These calculated values have been blurred a little, so none is exact

SiC in F-43m, Zr in interstitial configuration with charge +4, 3C by approximate HSE06 (remark: In r2SCAN a form with the displaced host atom further from the guest, or the host further rearranged, lies up to 0.5 eV below the lowest compact form) => hopping barrier for long-range diffusion (in all three dimensions) 2.32 eV
m-ZrO2, Mg_Zr substitution paired with Y at a Zr site by approximate HSE06 => fixed-charge binding energy for Mg_Zr(-2) + Y_Zr(-1) → Mg_Zr–Y_Zr(-3) 0.35 eV